These calculated values have been blurred a little, so none is exact

approximate hybrid DFT (HSE06) run on diamond-cubic C in No. 227, vacancy-mediated Al diffusion on the C sublattice, q=-2, unpaired electrons: 1 (remark: The r2SCAN search in the smaller supercell gave a path whose top lies 0.2 eV above this path's highest saddle in that same cell) finished: migration barrier for 3D percolation = 7.09 eV
approximate hybrid DFT (HSE06) run on gallium arsenide GaAs, substitutional Mg on the Ga site paired with substitutional Si on the As site (MgGa–SiAs) finished: E_bind (energy released on pairing) for neutral defects = -0.37 eV
approximate hybrid DFT (HSE06) run on alpha-quartz SiO₂ in No. 154, substitutional As on the Si site paired with substitutional Sn on the Si site (AsSi–SnSi) finished: E_bind (energy released on pairing) for neutral defects = 0.18 eV
approximate hybrid DFT (HSE06) run on zinc oxide ZnO, substitutional Ag on the Zn site paired with substitutional F on the O site (AgZn–FO) finished: E_bind (energy released on pairing) for neutral defects = 2.79 eV
approximate hybrid DFT (HSE06) run on Si, substitutional As paired with substitutional Zn (AsSi–ZnSi) finished: E_bind (energy released on pairing) for Fermi level in the middle of the gap = 1.35 eV
approximate hybrid DFT (HSE06) run on bixbyite In₂O₃, substitutional Hf on the In site paired with a H interstitial defect (Hf_In–Hᵢ) finished: E_bind (energy released on pairing) for neutral defects = -0.02 eV
approximate hybrid DFT (HSE06) run on monoclinic HfO2 in P21/c, Si on Hf's site next to a vacancy of Hf (remark: Si_Hf–v_Hf can rearrange into a lower defect) finished: E_bind (energy released on pairing) for Si_Hf[0] + Va_Hf[3−] -> (Si_Hf-Va_Hf)[3−] = 2.24 eV
approximate hybrid DFT (HSE06) run on BN in No. 216, substitutional Mg on the B site paired with a vacant N site (MgB–VN) finished: E_CBM - E(2−/−) = 0.37 eV
approximate hybrid DFT (HSE06) run on corundum (Al₂O₃), substitutional Mg on the Al site paired with substitutional N on the O site (MgAl–NO) finished: E_bind (energy released on pairing) for Mg_Al[0] + N_O[3+] -> (Mg_Al-N_O)[3+] = 1.74 eV
approximate hybrid DFT (HSE06) run on MgO in Fm-3m, Na on Mg's site next to Ti on Mg's site finished: E(−/0) - E_VBM = 5.2 eV
approximate DFT (r2SCAN) run on Au in Fm-3m, Pt migration by the vacancy mechanism, fcc, on Au's site, paired with a vacancy of Au finished: migration barrier for 3D percolation = 0.71 eV
approximate hybrid DFT (HSE06) run on β-Si₃N₄ in No. 176, vacant Si site paired with an O interstitial defect (Va_Si–Oᵢ) (remark: v_Si–O_i(-2) can rearrange into a lower defect; v_Si–O_i can rearrange into a lower defect; v_Si can rearrange into a lower defect) finished: E_bind (energy released on pairing) for Va_Si[2−] + Oᵢ[0] -> (Va_Si-Oᵢ)[2−] = 1.45 eV